A fitted model's guesses:

When BaBi2Se4 [Pnma] is calculated with ML-r²SCAN+rVV10, the cohesive energy is 3.6 eV/atom.
We ran ML-r²SCAN on F<sub>12</sub>LaLi<sub>3</sub>Se<sub>3</sub> [Immm] and found that its cohesive energy is 4.1 eV/atom.
When BaO<sub>5</sub>Zn<sub>4</sub> [I4/m] is calculated with ML-r²SCAN, the cohesive energy is 4.0 eV/atom.
When ordered Cs<sub>1.5</sub>Rb<sub>0.5</sub>AuAs [Pm] is calculated with ML-r²SCAN+rVV10, the cohesive energy is 2.7 eV/atom.
We ran ML-r²SCAN on CaCs<sub>2</sub>O<sub>4</sub>Sn [I-4] and found that its cohesive energy is 4.3 eV/atom.
We ran ML-r²SCAN+rVV10 on CsSb<sub>2</sub>SnTa<sub>3</sub> [C2/m] and found that its cohesive energy is 5.2 eV/atom.
We ran ML-r²SCAN on Ni<sub>3</sub>Rh<sub>4</sub>Y<sub>5</sub>ZnZr [P-3m1] and found that its cohesive energy is 5.1 eV/atom.
We ran ML-r²SCAN+rVV10 on FORh [P2<sub>1</sub>/c] and found that its cohesive energy is 4.5 eV/atom.
When PdSb<sub>6</sub>Sc<sub>7</sub>Se [C2/m] is calculated with ML-r²SCAN+rVV10, the cohesive energy is 4.7 eV/atom.
We ran ML-r²SCAN on Rh<sub>2</sub>Sr<sub>5</sub>Zn<sub>5</sub> [C2/m] and found that its cohesive energy is 2.5 eV/atom.
When Mg3Si2O [C2/c] is calculated with ML-r²SCAN, the cohesive energy is 3.8 eV/atom.
We ran ML-r²SCAN on Eu2RuN2 [I4/mmm] and found that its cohesive energy is 4.9 eV/atom.
We ran ML-r²SCAN on ZnCuP [P-62m] and found that its cohesive energy is 3.0 eV/atom.
When Sb32O47Te [Pm] is calculated with ML-r²SCAN, the cohesive energy is 4.0 eV/atom.
We ran ML-r²SCAN on FeIr<sub>4</sub> [I4/m] and found that its cohesive energy is 6.7 eV/atom.
We ran ML-r²SCAN on Ba<sub>2</sub>Cd<sub>2</sub>Nd<sub>10</sub>O<sub>8</sub>S<sub>19</sub>Sn<sub>2</sub> [P4/nbm] and found that its cohesive energy is 5.3 eV/atom.
When Co<sub>4</sub>LiY [F-43m] is calculated with ML-r²SCAN, the cohesive energy is 4.1 eV/atom.
When BBiO<sub>5</sub>Sr<sub>2</sub> [P-1] is calculated with ML-r²SCAN+rVV10, the cohesive energy is 5.6 eV/atom.
We ran ML-r²SCAN on Ag<sub>2</sub>AlAu<sub>5</sub>Mg<sub>17</sub> [R3m] and found that its cohesive energy is 2.5 eV/atom.
We ran ML-r²SCAN+rVV10 on RbSe<sub>3</sub> [C2] and found that its cohesive energy is 2.8 eV/atom.
When Sc2Pt4AgGa [P-3m1] is calculated with ML-r²SCAN, the cohesive energy is 5.5 eV/atom.
We ran ML-r²SCAN on AlHfY<sub>2</sub> [Pmmn] and found that its cohesive energy is 4.7 eV/atom.
When Ir<sub>4</sub>MnZn<sub>3</sub> [Pmmm] is calculated with ML-r²SCAN, the cohesive energy is 4.7 eV/atom.
We ran ML-r²SCAN on AlIrReRu [F-43m] and found that its cohesive energy is 6.6 eV/atom.
We ran ML-r²SCAN on Sc3IrMn5 [Amm2] and found that its cohesive energy is 4.3 eV/atom.
When CoSi<sub>2</sub>Zr [Pnma] is calculated with ML-r²SCAN, the cohesive energy is 5.6 eV/atom.
When Zn2MnRh9 [P4/mmm] is calculated with ML-r²SCAN, the cohesive energy is 4.7 eV/atom.
When Bi3OsO8 [Cmcm] is calculated with ML-r²SCAN, the cohesive energy is 4.3 eV/atom.
When As<sub>2</sub>LaPt [Cmcm] is calculated with ML-r²SCAN, the cohesive energy is 5.0 eV/atom.
We ran ML-r²SCAN on Ce<sub>3</sub>MnNa<sub>4</sub>Se<sub>8</sub> [Pm] and found that its cohesive energy is 4.2 eV/atom.
When I<sub>3</sub>KP<sub>2</sub>Sr<sub>4</sub> [R-3m] is calculated with ML-r²SCAN, the cohesive energy is 3.5 eV/atom.
We ran ML-r²SCAN+rVV10 on CaInN [P3m1] and found that its cohesive energy is 3.9 eV/atom.